Neural-network predictions (not simulated directly):

According to ML-r2SCAN+rVV10, NaNbTe2 in P-6m2 has an electron band mass of 0.60 m_e.
At the ML-DFT-r2SCAN level, ruthenium containing dissolved scandium at 550 kelvin shows a GB segregation free energy of -0.57 eV.
According to ML-DFT-r2SCAN, V₃Ge in P4₂/n, #86 has a Drude plasma frequency of 1.39 eV.
At the ML-DFT-HSE06 level, a-Se₄₀Te₃₅As₁₇Si₈ (remark: a learned potential made the glass) shows an estimated band gap Eg excluding band-tail states of 1.78 eV.
At the ML-DFT-r2SCAN level, YPt3 on diamond(001) shows an interfacial energy of 4.27 J m⁻².
At the ML-r2SCAN+rVV10 level, MgTa2As4 in Pmm2 shows a formation energy from the elements of -0.45 eV atom⁻¹.
At the ML-DFT-r2SCAN level, a Ba₃SiO₅(111) slab in I4/mcm, #140 shows a surface energy of 0.84 J m⁻².
At the ML model of the study of a defect (r2SCAN, against HSE06's band edges) level, an aluminum atom occupying a zinc lattice site in Ag₂ZnIn₂S₅ in Cm, #8 (remark: further charges may be stable) shows a defect formation energy E_f (EF at midgap, most favorable chemical potentials) of 0.12 eV.
According to ML-r2SCAN+rVV10 with HSE06 band edges, a beryllium vacancy in BeGa₂Te₂ in I4₁/amd, #141 (remark: further charges may be stable) has an ε(0/1−) − Ev of 0.02 eV.
At the ML-r2SCAN+U level, a MgTaO₃(001) slab in P-1, #2 (from the bulk band edges) shows a valence band maximum below the vacuum level of 3.55 eV.
At the ML-r2SCAN+U level, ordered Hf₀.₅Ti₀.₅O₂ in P2/c, #13 shows a formation energy from the elements of -3.60 eV atom⁻¹.
According to ML-DFT-r2SCAN, amorphous Ni81Mg19 oxynitride with 6% N (remark: a learned potential made the glass) has a static relative permittivity of 12.1.
According to ML-DFT-r2SCAN, LaScTlH₂ in P6₃/mmc, #194 has a compression modulus of 68 GPa.
At the ML-DFT-r2SCAN level, TaFeOsAl in F-43m (temperature: 300) shows an average lattice thermal conductivity κL at 300 K without isotope scattering (Boltzmann transport equation, r2SCAN) of 34 W/(m·K).
According to ML-DFT-r2SCAN, TbBeCo₉SiH₆ in P4/mmm, #123 has a resistivity ρ at 300 K of 30.0 μΩ·cm.
According to ML-r2SCAN with HSE06's shift, amorphous Sb41Ga17Ge9Te33 (remark: a learned potential made the glass; this method failed a lab check) has an estimated Tauc gap of 0.39 eV.
At the ML-r2SCAN+rVV10 level, a-Si₀.₅₇La₀.₂₅Zr₀.₁₈O₀.₉₄N₀.₆₂ (remark: a learned potential made the glass) shows a mass per unit volume of 4.40 g/cm3.
According to ML-r2SCAN with HSE06's shift, amorphous Ta56Te40Si4 oxide (remark: a learned potential made the glass; this method failed a lab check) has an estimated Tauc gap of 4.07 eV.
According to ML-DFT-r2SCAN, Ni2Si on AlGaN2(000-1) has an interfacial energy of 2.22 J m⁻².
At the ML-DFT-r2SCAN level, amorphous La60Si32Al5Sc3 oxide (remark: a learned potential made the glass) shows an estimated band gap including tail states of 4.37 eV.
At the ML-DFT-r2SCAN level, Sr₄Ni₂Zn₃ in C2/m, #12 shows a compression modulus of 29.6 GPa.
At the ML-DFT-HSE06 level, CaSnBiC4SeO12 in P4/mmm shows an estimated energy band gap of 0.57 eV.
According to ML-DFT-r2SCAN, Zr₇₁B₁₆Nb₁₃ metallic glass (remark: a learned potential made the glass) has a mass per unit volume of 6.56 g/cm3.
According to ML-r2SCAN+rVV10 with HSE06 band edges, a calcium vacancy in CaMg₂As₂ in P-3m1, #164 (growth conditions giving the lowest defect formation energy) (remark: further charges may be stable) has a midgap formation energy of 0.84 eV.
At the ML-DFT-r2SCAN level, MgTiO3 in R3c shows an average linear thermal expansivity at T = 300 K of 7.9 ppm/K.
At the ML-HSE06 with spin–orbit coupling level, InAs0.5625P0.4375/GaAs0.1875Sb0.8125 on InAs(001) (remark: this method failed a lab check) shows a valence band offset ΔEv (positive if lower in GaAs₀.₁₈₇₅Sb₀.₈₁₂₅) of -0.64 eV.
According to ML-DFT-r2SCAN, ZnSiO₃ in R3c, #161 has an estimated energy band gap of 4.26 eV.
At the ML-HSE06 with spin–orbit coupling level, the In₀.₁₈₇₅Ga₀.₈₁₂₅As₀.₃₁₂₅Sb₀.₆₈₇₅/InAs₁₋ₓSbₓ (x = 0.25) heterojunction, pseudomorphic on In₀.₂₅Al₀.₇₅Sb(001) (remark: this method failed a lab check) shows a valence band offset ΔEv (positive if lower in InAs₀.₇₅Sb₀.₂₅) of 0.33 eV.
At the ML-HSE06 with spin–orbit coupling level, the AlₓGa₁₋ₓSb (x = 0.125)/InₓAl₁₋ₓAs (x = 0.75) heterojunction, pseudomorphic on In₀.₃₇₅Al₀.₆₂₅As(001) (remark: this method failed a lab check) shows a valence band offset ΔEv (positive if lower in In₀.₇₅Al₀.₂₅As) of 0.91 eV.
According to ML-r2SCAN with HSE06's shift, a-WO₃-TiO₂-SiO₂-Nb₂O₅ (26.3 mol% TiO₂, 25.3 mol% SiO₂ and 5.3 mol% Nb₂O₅, balance WO₃) (remark: a learned potential made the glass; this method failed a lab check) has an estimated Tauc gap of 4.16 eV.
According to ML-DFT-r2SCAN, Tm₃AlO₇ in C222₁, #20 has a compression modulus of 176 GPa.
According to ML-DFT-r2SCAN, a HfOs/HfSiO₄ gate stack (remark: a learned potential made the glass; this method failed a lab check) has an effective work function of 4.05 eV.